Approximate values from a learned model for known or invented materials:

1. Cu₂InBS₄ (I4̄, no. 82): ML-r2SCAN and r2SCAN+rVV10 ε_ionic 2.44
2. Rb3TaSnF12 (R-3m): ML-r2SCAN ε_ionic 4.19
3. SrAg₂SiS₄ (I222, no. 23): ML-r2SCAN and r2SCAN+rVV10 ε_ionic 5.8
4. ScAlCO (P6₃mc, no. 186): ML-r2SCAN ε_ionic 11.4
5. Ca2Al6O11 (Pnnm): ML-r2SCAN ε_ionic 6.8
6. Ca₂NdB₇O₁₄ (Pmn2₁, no. 31): ML-r2SCAN ε_ionic 6.0
7. CaSc4O7 (Pmn21): ML-r2SCAN ε_ionic 21.3
8. YFe₄O₉ (P1, no. 1): ML-r2SCAN and PBEsol+U ε_ionic 13.6
9. K₃PaO₄ (Cmmm, no. 65): ML-r2SCAN ε_ionic 8.2
10. BaLi4CdCu4F20 (I422): ML-r2SCAN and HSE06 ε_ionic 3.87
11. MnNi₄P₂H₂O₁₃ (C2/m, no. 12): ML-r2SCAN+U and HSE06 ε_ionic 4.25
12. CaY2MgO6 (P21/c): ML-r2SCAN+U and HSE06 ε_ionic 11.3
13. KNaTiF6 (P21/c): ML-r2SCAN+rVV10 and HSE06 ε_ionic 4.36
14. ZnTm₂O₄ (Pnma, no. 62): ML-r2SCAN ε_ionic 9.9
15. calcium ferrate(VI) (I4₁/a, no. 88): ML-r2SCAN+U and PBEsol+U ε_ionic 8.7
16. BaTm₂O₄ (Pnma, no. 62): ML-r2SCAN ε_ionic 13.3
17. Rb₂C₃O₃N₃H (Cmcm, no. 63): ML-r2SCAN ε_ionic 3.42
18. Be₃Si₄Sb₂Se₁₇ (Cc, no. 9): ML-r2SCAN ε_ionic 3.06
19. lithium orthotellurate (R3̄, no. 148): ML-r2SCAN ε_ionic 7.1
20. LaGaOS₂ (Pca2₁, no. 29): ML-r2SCAN ε_ionic 8.8
21. SrTm2O4 (Pnma): ML-r2SCAN ε_ionic 13.1
22. TbAuSn (F4̄3m, no. 216): ML-r2SCAN ε_ionic 1.61
23. RbBiGeO₄ (P2₁/c, no. 14): ML-r2SCAN and r2SCAN+rVV10 ε_ionic 9.3
24. copper(II) hexafluorotitanate (P1̄, no. 2): ML-PBEsol+U ε_ionic 5.9